Crystal; Symmetry; Functional; Vibrational Helmholtz energy A_vib at 200 K [meV/atom]
ordered Sr0.5Ca0.5Te; P-1, triclinic; ML-r2SCAN meta-GGA; -15.4
YBO3; P21/c, monoclinic; ML-r2SCAN meta-GGA; 88.3
CoBaF4; P21/c; ML-r²SCAN+U; 22.3
SnMnMg2N2F8; R3, rhombohedral; ML-r²SCAN+rVV10; 53.0
RbGeGaF6; P21/c, monoclinic; ML-r2SCAN meta-GGA; 25.2
LaRaO2I; Cmcm, orthorhombic; ML-r2SCAN meta-GGA; 5.2
Cr2ZrPC; P-3m1, trigonal; ML-r2SCAN meta-GGA; 46.6
ScPtSi; Pnma; ML-r2SCAN meta-GGA; 17.4
Ge2TeS2; Cc, monoclinic; ML-r²SCAN+rVV10; 1.5
IrBa2O4; Pbam, orthorhombic; ML-r2SCAN meta-GGA; 31.6
CdInNaGeSe4; I-4, tetragonal; ML-r²SCAN+rVV10; -14.6
Ta4HfBa3O15; Pc, monoclinic; ML-r²SCAN+rVV10; 47.1
La5As2O10Cl; C2/m, monoclinic; ML-r2SCAN meta-GGA; 36.0
Pb5Tl9Eu; Pmm2, orthorhombic; ML-r2SCAN meta-GGA; -46.0
CdScCsSe3; Cmcm, orthorhombic; ML-r²SCAN+rVV10; -12.0
PdSr4Se6; R-3c, rhombohedral; ML-r2SCAN meta-GGA; -9.1